Formula, Space group, System, Method, Energy cost of swapping two nearby atoms [eV]
orthorhombic Cr₃O₈, Pnnm, "single Cr ↔ O site swap, charge: 0", ML-r2SCAN, 7.23
hexagonal SiNbS₂, P6₃/mmc, "single Nb ↔ Si site swap, charge: 0", ML-r2SCAN, 4.08
hexagonal Ba₃MgSb₅, P6₃/mcm, "single Ba ↔ Mg site swap, charge: 0", ML-r²SCAN+rVV10, 2.03
In7AlSb8, F-43m, "Al and In on each other's sites, charge: 0", ML-r²SCAN+rVV10, -0.10
rhombohedral Mg₂Sc₂O₅, R3m, "single Sc ↔ Mg site swap, charge: 0", ML-r2SCAN, -0.26
tetragonal CdHgS₂, I-42d, "single Cd ↔ Hg site swap, charge: 0", ML-r²SCAN+rVV10, 0.03
monoclinic ScAlN₂, P2₁, "single N ↔ Sc site swap, charge: 0", ML-r2SCAN, 9.83
Sc3HfZr, C2/m, "Zr and Sc on each other's sites, charge: 0", ML-r2SCAN, 0.16
orthorhombic PdSbS, Pca2₁, "single Sb ↔ Pd site swap, charge: 0", ML-r2SCAN, 2.18
tetragonal Ta₂NbPd, P4/mmm, "single Pd ↔ Ta site swap, charge: 0", ML-r2SCAN, 0.80
trirutile ZnTa₂O₆, -, "single Zn ↔ Ta site swap, charge: 0", ML-r2SCAN, 0.83
tetragonal LaIrSn₃, I4mm, "single Sn ↔ Ir site swap, charge: 0", ML-r2SCAN, 2.05
cubic In₄Sb₃P, P-43m, "single P ↔ Sb site swap, charge: 0", ML-r²SCAN+rVV10, -0.13
cubic Fr₄GeO₄, Pa-3, "single Ge ↔ Fr site swap, charge: 0", ML-r2SCAN, 4.12
hexagonal Cs₄Zr₅O₁₂, P6₃/mmc, "single Cs ↔ Zr site swap, charge: 0", ML-r2SCAN, 4.29
cubic V₃Pt, Pm-3n, "single Pt ↔ V site swap, charge: 0", ML-r2SCAN, 0.88